Estimated by a model fitted to DFT

| compound | functional | remark | separation work [J/m^2] |
|---|---|---|---|
| Hf3Si2(110) (P4/mbm) with a Ni2Si(001) (Pnma) overlayer | ML-estimated r2SCAN+rVV10 | - | 5.17 |
| HfO2(100) (Pca2_1) with a ThN(100) (Fm-3m) overlayer | ML-estimated r2SCAN+rVV10 | this method failed a lab check: work of separation | 2.46 |